Machine-learning estimates, not calculations

Task: estimate the surrogate r2SCAN+rVV10 result for the cubic V3Ge (100)/tetragonal SnO2 (100) interface (remark: this method failed a lab check: work of separation).
Answer: W_sep 3.14 J m-2

Q: What does surrogate r2SCAN+rVV10 give for the cubic TaC (100)/orthorhombic AgCuS (110) interface (remark: this method failed a lab check: work of separation)?
A: The W_sep is 1.11 J m-2.

Q: What does surrogate r2SCAN+rVV10 give for the orthorhombic CoB (210)/tetragonal CoPt (001) interface?
A: The W_sep is 4.34 J m-2.

Q: What does surrogate r2SCAN+rVV10 give for the tetragonal PtS (101)/trigonal GeO2 (10-11) interface?
A: The W_sep is 1.33 J m-2.

Q: What does surrogate r2SCAN+rVV10 give for the pyrite-type PdAs2 (100)/tetragonal CrO2 (110) interface?
A: The W_sep is 1.45 J m-2.

Q: What does surrogate r2SCAN+rVV10 give for the cubic Nb3Pt (100)/hexagonal AlN (10-10) interface (remark: this method failed a lab check: work of separation)?
A: The W_sep is 3.62 J m-2.

Task: estimate the surrogate r2SCAN+rVV10 result for the fcc Rh (111)/orthorhombic YCuS2 (001) interface (remark: this method failed a lab check: work of separation).
Answer: W_sep 1.08 J m-2

Task: estimate the surrogate r2SCAN+rVV10 result for Fd-3m HfMo2(110) on P-4m2 Ga2AsP(112) [zincblende (110)] (remark: this method failed a lab check: work of separation).
Answer: W_sep 3.44 J m-2

Task: estimate the surrogate r2SCAN+rVV10 result for the cubic Pd16S7 (110)/B27-TiB (001) interface.
Answer: W_sep 3.86 J m-2

Q: What does surrogate r2SCAN+rVV10 give for the hexagonal Ti2InN (0001)/C15 YRh2 (111) interface?
A: The W_sep is 3.75 J m-2.

Task: estimate the surrogate r2SCAN+rVV10 result for the orthorhombic Sb2Se3 (101)/orthorhombic CsPbBr3 (010) interface.
Answer: W_sep 0.24 J m-2

Q: What does surrogate r2SCAN+rVV10 give for C2/m Nb2Se(100) on P-4m2 InGaP2(100) [zincblende (110)] (remark: this method failed a lab check: work of separation)?
A: The W_sep is 1.26 J m-2.

Task: estimate the surrogate r2SCAN+rVV10 result for the cubic LaPb3 (110)/Chevrel-phase Mo3Te4 (10-11) interface.
Answer: W_sep 1.3 J m-2

Q: What does surrogate r2SCAN+rVV10 give for the TaN (11-20) (P-62m)/cubic LaCd (110) interface?
A: The W_sep is 2.49 J m-2.

Q: What does surrogate r2SCAN+rVV10 give for the Pu2C3-type Y2C3 (110)/cubic Mo3Si (110) interface?
A: The W_sep is 3.85 J m-2.

Q: What does surrogate r2SCAN+rVV10 give for the cubic Sr3SnO (110)/cubic Y2O3 (110) interface (remark: this method failed a lab check: work of separation)?
A: The W_sep is 1.09 J m-2.